ML estimates for real and hypothetical materials (not simulated directly):

Calculations on Pm-3m ScAl3(110) on Fd-3m MgRh2O4(100) with ML-r²SCAN+rVV10 with HSE06 band edges (remark: this method failed a lab check) yield an electron barrier of 1.51 eV.